This document contains no calculations or measurements, only machine-learned estimates of what each named method would give. Some random noise has been added.

Applied to the B_i defect paired with a single Fe interstitial at nearest-neighbour distance in SiGe, ML-predicted HSE06 gives the neutral-state binding energy as 2.3 eV.
[ML-predicted HSE06] The binding energy (cost of moving the two defects far apart, all species neutral) for the first-neighbour pair formed by one Pt atom in place of a host Si atom and one Zn atom in an interstitial position in silicon is 2.1 eV.
If ML-predicted HSE06 is used for Ti substituting for Si immediately neighbouring a single vacancy in Si (Fd-3m), the resulting binding energy (drop in energy from two distant neutral defects to one neutral pair) is about 3.0 eV.
For the solute segregation energy (energy with the dopant at its preferred interface site less that with it in the semiconductor) of K (bcc) on SiGe(110) with the Sn_Si substitutional defect at the interface (remark: an idealized interface), ML-predicted r2SCAN yields -0.75 eV.
Next is CoAl(110) on Co-ended FeSi-type CoSi(111) with 4.5 O atoms per square nanometre trapped beneath the film (remark: this method has passed no lab check, and failed one on pairs that react), where ML-predicted r2SCAN+rVV10 puts the relaxed separation energy per unit area at 1.96 J/m².
The entry for substitutional S on the O site as a nearest neighbour of one Ti atom in an interstitial position in cuprite Cu2O records the ML-predicted HSE06 pair binding energy (neutral charge states, negative if unbound) as -0.1 eV.
Next is the Mg-on-Ge substitution as a nearest neighbour of Nb on the Ge sublattice in rutile GeO2, where ML-predicted HSE06 puts the binding energy (neutral pair relative to its separate neutral parts, positive if bound) at about 4.1 eV.
The ML-predicted r2SCAN prediction for the interfacial segregation energy of the Ca/Si(111) heterointerface hosting a single B interstitial (remark: an idealized interface) is -3.7 eV.
For a system consisting of an extra W atom between lattice sites attached to a vacancy with one Sb on neighbouring lattice sites in silicon, the ML-predicted HSE06 interstitial trapping energy (energy before capture minus energy after, neutral charge states throughout) is 3.1 eV.
For the pair binding energy (energy of the isolated neutral defects minus that of the neutral pair) of a complex of the N-on-O substitution and a single Y atom replacing Sr at nearest-neighbour separation in SrTiO3, ML-predicted HSE06 yields 2.2 eV.
At the ML-predicted HSE06 level, the defect-defect binding energy for substitutional O on the Si site in the first coordination shell of substitutional W on the Si site in silicon (remark: all defects neutral) is 2.7 eV.
